Calculated results with some random noise added

{"compound": "α-tin monoxide", "space_group": "P4/nmm", "system": "yttrium-hydrogen pair (Y_Sn–Hᵢ)", "method": "approximate HSE06 hybrid DFT", "binding energy (positive if they attract) (Y_Sn(+1) + H_i(+1) + 2 e⁻ → Y_Sn–H_i(0)) [eV]": 1.53}
{"compound": "InGaZnO4", "space_group": "P2/m", "system": "Sn on In's site next to interstitial O, an ordered alloy", "method": "approximate HSE06 hybrid DFT", "binding energy (positive if they attract) (Sn_In(+1) + O_i(0) → Sn_In–O_i(+1)) [eV]": 0.11}
{"compound": "corundum (alumina)", "system": "gallium-copper pair (Ga_Al–Cuᵢ)", "method": "approximate HSE06 hybrid DFT", "remark": "the host may rearrange around Ga_Al–Cu_i(-1); some electrons of Ga_Al(-2) may be the host's own; the host may rearrange around Cu_i(-1)", "binding energy (positive if they attract) (Fermi level at the conduction band's bottom) [eV]": 0.48}
{"compound": "monoclinic zirconia", "system": "nitrogen-tantalum pair (N_O–Ta_Zr)", "method": "approximate HSE06 hybrid DFT", "binding energy (positive if they attract) (N_O(-1) + Ta_Zr(+1) → N_O–Ta_Zr(0)) [eV]": 0.57}
{"compound": "magnesium oxide", "system": "gallium-sodium pair (Ga_Mg–Na_Mg)", "method": "approximate HSE06 hybrid DFT", "binding energy (positive if they attract) (Fermi level at the valence band's top) [eV]": 0.32}
{"compound": "β-gallium oxide", "space_group": "C2/m", "system": "carbon-lithium pair (C_O–Li_Ga)", "method": "approximate HSE06 hybrid DFT", "remark": "C_O–Li_Ga(0) has rearranged away from the named sites", "binding energy (positive if they attract) (between neutral defects) [eV]": 3.65}
{"compound": "4H-silicon carbide", "system": "aluminum-boron pair (Al_Si–B_C)", "method": "approximate HSE06 hybrid DFT", "binding energy (positive if they attract) (Al_Si(0) + B_C(+1) + 3 h⁺ → Al_Si–B_C(+4)) [eV]": 1.1}
{"compound": "wurtzite GaN", "space_group": "P63mc", "system": "Ge on Ga's site next to Mg on Ga's site", "method": "approximate HSE06 hybrid DFT", "binding energy (positive if they attract) (Fermi level at the valence band's top) [eV]": 0.43}
{"compound": "alpha-quartz germanium dioxide", "space_group": "P3₁21", "system": "fluorine-yttrium pair (F_O–Y_Ge)", "method": "approximate HSE06 hybrid DFT", "remark": "Y_Ge can rearrange into a lower defect", "binding energy (positive if they attract) (between neutral defects) [eV]": 4.81}
{"compound": "diamond-cubic Ge", "space_group": "Fd-3m", "system": "Si on Ge's site next to a vacancy of Ge", "method": "approximate HSE06 hybrid DFT", "binding energy (positive if they attract) (Fermi level at the conduction band's bottom) [eV]": -0.36}
{"compound": "bixbyite indium oxide", "space_group": "Ia-3", "system": "magnesium-fluorine pair (Mg_In–Fᵢ)", "method": "approximate HSE06 hybrid DFT", "remark": "Mg_In–F_i can rearrange into a lower defect; F_i can rearrange into a lower defect", "binding energy (positive if they attract) (Mg_In(-1) + F_i(0) → Mg_In–F_i(-1)) [eV]": 0.11}
{"compound": "monoclinic hafnium oxide", "system": "indium-sulfur pair (In_Hf–S_O)", "method": "approximate HSE06 hybrid DFT", "remark": "In_Hf–S_O(+7) may not be converged; the host may rearrange around In_Hf(+1); the host may rearrange around S_O(+6); S_O(+6) may not be converged; a level of In_Hf–S_O may be missing", "binding energy (positive if they attract) (In_Hf(+1) + S_O(+6) → In_Hf–S_O(+7)) [eV]": 2.51}
{"compound": "gallium arsenide", "system": "silicon-hydrogen pair (Si_As–Hᵢ)", "method": "approximate HSE06 hybrid DFT", "binding energy (positive if they attract) (Fermi level at mid-gap) [eV]": 0.68}
{"compound": "rhombohedral LaAlO3", "space_group": "R-3c", "system": "F on O's site next to interstitial H", "method": "approximate HSE06 hybrid DFT", "binding energy (positive if they attract) (F_O(+1) + H_i(+1) → F_O–H_i(+2)) [eV]": -0.9}
{"compound": "beta-silicon nitride", "space_group": "P6₃/m", "system": "titanium-vacancy pair (Ti_Si–V_N)", "method": "approximate HSE06 hybrid DFT", "binding energy (positive if they attract) (Ti_Si(0) + v_N(-1) → Ti_Si–v_N(-1)) [eV]": 1.83}
{"compound": "HZO", "space_group": "Pc", "system": "silicon-tantalum pair (Si_Hf–Ta_Hf), ordered alloy", "method": "approximate HSE06 hybrid DFT", "binding energy (positive if they attract) (Si_Hf(0) + Ta_Hf(+1) → Si_Hf–Ta_Hf(+1)) [eV]": 0.43}
{"compound": "alpha-quartz silica", "system": "aluminum-fluorine pair (Al_Si–Fᵢ)", "method": "approximate HSE06 hybrid DFT", "remark": "Al_Si–F_i(0) can rearrange into a lower defect; Al_Si–F_i can rearrange into a lower defect; F_i can rearrange into a lower defect", "binding energy (positive if they attract) (between neutral defects) [eV]": 1.43}
{"compound": "hexagonal boron nitride", "system": "aluminum-vacancy pair (Al_B–V_B)", "method": "approximate HSE06 hybrid DFT", "remark": "Al_B–v_B(-2) has rearranged away from the named sites; v_B can rearrange into a lower defect", "binding energy (positive if they attract) (Al_B(0) + v_B(-2) → Al_B–v_B(-2)) [eV]": 2.26}
{"compound": "ZrSiO4", "space_group": "I41/amd", "system": "P on Si's site next to a vacancy of Si", "method": "approximate HSE06 hybrid DFT", "remark": "P_Si–v_Si can rearrange into a lower defect; v_Si can rearrange into a lower defect", "binding energy (positive if they attract) (P_Si(+1) + v_Si(-4) → P_Si–v_Si(-3)) [eV]": 1.33}
{"compound": "rutile SnO2", "space_group": "P42/mnm", "system": "N on O's site next to Zn on Sn's site", "method": "approximate HSE06 hybrid DFT", "remark": "N_O–Zn_Sn(+5) may not be converged; N_O(+4) may not be converged; the host may rearrange around N_O(+4)", "binding energy (positive if they attract) (N_O(+4) + Zn_Sn(+1) → N_O–Zn_Sn(+5)) [eV]": 4.58}
{"compound": "aluminum nitride", "system": "carbon-vacancy pair (C_N–V_Al)", "method": "approximate HSE06 hybrid DFT", "remark": "C_N–v_Al(+5) can rearrange into a lower defect; C_N–v_Al(+5) may not be converged; C_N–v_Al can rearrange into a lower defect; C_N(+4) may not be converged; v_Al can rearrange into a lower defect", "binding energy (positive if they attract) (C_N(+4) + v_Al(+1) → C_N–v_Al(+5)) [eV]": 6.47}
{"compound": "Si2N2O", "space_group": "Cmc21", "system": "C on N's site next to N on O's site", "method": "approximate HSE06 hybrid DFT", "binding energy (positive if they attract) (C_N(0) + N_O(0) → C_N–N_O(0)) [eV]": -0.03}
{"compound": "zinc-blende SiGe", "system": "carbon-phosphorus pair (C_Si–P_Si), ordered alloy", "method": "approximate HSE06 hybrid DFT", "remark": "C_Si–P_Si(+1) can rearrange into a lower defect; C_Si(0) can rearrange into a lower defect; P_Si(+1) can rearrange into a lower defect", "binding energy (positive if they attract) (Fermi level at the valence band's top) [eV]": 0.01}
{"compound": "2H-molybdenum disulfide", "system": "nitrogen-vacancy pair (N_S–V_Mo)", "method": "approximate HSE06 hybrid DFT", "remark": "the host may rearrange around N_S–v_Mo(-2); N_S–v_Mo can rearrange into a lower defect", "binding energy (positive if they attract) (N_S(-1) + v_Mo(-1) → N_S–v_Mo(-2)) [eV]": 0.3}